Estimates for ideal, clean interfaces

## Cu3Au(111) on Mo-ended Mo3Si(001) (A15 structure)
ML-estimated r²SCAN+rVV10 results
remark: this method has passed no lab check, and failed one on pairs that react
work of separation: 3.3 J/m²

## Imm2 Cu2SnTe3(010) on P-421m BaSe3(100)
ML-estimated r²SCAN+rVV10 results
remark: this method failed a lab check: work of separation
work of separation: 0.3 J/m²

## hexagonal PbI₂(0001) [4H polytype] deposited on cubic BeTe(110)
ML-estimated r²SCAN+rVV10 results
work of separation: 0.2 J/m²

## tetragonal KInTe₂(100) deposited on tetragonal Ba₄As₂O(110)
ML-estimated r²SCAN+rVV10 results
work of separation: 0.4 J/m²